Throughout this document, values are a machine-learned model's estimates of what the named functional would produce, not calculations or measurements. Some random noise has been added.

The ML-estimated r2SCAN number for the interface segregation energy (referenced to the dopant inside the semiconductor, negative if the best interface site attracts it) of interstitial Mo at the plane of contact between Nb5Si3 and SiGe(001) (remark: an idealized interface) is about -3.16 eV.
The ML-estimated r2SCAN bulk-to-interface transfer energy (dopant energy at the best interface site minus that in the semiconductor) for an interface between ZrGe (FeB type) and Si(001) containing substitutional N (remark: an idealized interface) is -2.7 eV.
Modelling N at an interstitial site sitting between the Cd (hcp) film and the Si(111) surface (remark: an idealized interface) with ML-estimated r2SCAN, one finds that the best-site segregation energy (interface minus semiconductor interior) is -1.4 eV.
With the ML-estimated r2SCAN functional, the solute segregation energy (energy with the dopant at its preferred interface site less that with it in the semiconductor) for the Mo_i defect in the interfacial region of Pd (fcc)/Si(001) (remark: an idealized interface) works out to about -2.2 eV.
ML-estimated r2SCAN puts the segregation energy per dopant atom for one Nb atom in an interstitial position sitting between the Ru (hcp) film and the Ge(001) surface (remark: an idealized interface) at -2.2 eV.
For reference, the ML-estimated r2SCAN dopant segregation energy for interstitial Cu at the Si(110) face beneath a layer of CaGe (remark: an idealized interface) is about -1.4 eV.
In the ML-estimated r2SCAN description of the Zr interstitial at the PdGa/Si(110) interface (remark: an idealized interface), the best-site segregation energy is about -2.5 eV.
Here the minimum segregation energy (interface minus semiconductor interior, at the most favourable site) for the O_i defect at the interface between NiGe and Si(001) (remark: an idealized interface) is given by ML-estimated r2SCAN as 0.10 eV.
The bulk-to-interface transfer energy (dopant energy at the best interface site minus that in the semiconductor) obtained with ML-estimated r2SCAN for interstitial Ti at the interface of Si(111) with an overlayer of CaGe2 (CaSi2 type) (remark: an idealized interface) is about -0.39 eV.
If ML-estimated r2SCAN is used for the V3Pd/Ge(110) heterointerface hosting the Cu_i defect (remark: an idealized interface), the resulting segregation energy (dopant energy at the best interface site minus that inside the semiconductor) is -1.75 eV.
The ML-estimated r2SCAN segregation energy per dopant atom for Ni at an interstitial site at the Si(111) face beneath a layer of Bi (arsenic type) (remark: an idealized interface) is about -0.5 eV.
For an extra Mn atom between lattice sites where Nb3Ge meets Si(001) (remark: an idealized interface), we find the ML-estimated r2SCAN interface segregation energy (referenced to the dopant inside the semiconductor, negative if the best interface site attracts it) to be about -2.61 eV.
Within ML-estimated r2SCAN, the segregation energy (best interface site versus semiconductor bulk, negative values favour pile-up) for Sc at an interstitial site located at the SiGe(001)/MoIr3 boundary (remark: an idealized interface) comes to -3.7 eV.
ML-estimated r2SCAN interface segregation energy (lowest-energy interface site minus semiconductor bulk site) for a single Cl interstitial at the interface of SiGe(110) with an overlayer of TiAl (L10) (remark: an idealized interface): -3.19 eV.
Using ML-estimated r2SCAN, we find that the segregation energy (energy change on moving the dopant from inside the semiconductor to its most stable interface site) for the Zr_i defect at the boundary between Si(111) and a film of YGe (remark: an idealized interface) is -1.5 eV.
Property: interface segregation energy; system: the In-on-Si substitution at an interface site in the Y/SiGe(001) stack (remark: an idealized interface); ML-estimated r2SCAN value: -1.3 eV.
